Predictions of a model fitted to DFT for possibly hypothetical materials (not simulated directly).

We ran ML-r²SCAN on a (001) slab of Sc<sub>5</sub>Ge<sub>4</sub> [C2/m] and found that its E<sub>vac</sub> − E<sub>F</sub> is 3.4 eV.

When a (0001) slab of ZnCoTi [P-3m1] is calculated with ML-r²SCAN, the E<sub>vac</sub> − E<sub>F</sub> is 4.4 eV.

We ran ML-r²SCAN on a (013) slab of InY<sub>6</sub>Si<sub>2</sub> [Immm] and found that its E<sub>vac</sub> − E<sub>F</sub> is 3.4 eV.

When a (100) slab of ZnNi<sub>2</sub> [Pnma] is calculated with ML-r²SCAN, the E<sub>vac</sub> − E<sub>F</sub> is 4.5 eV.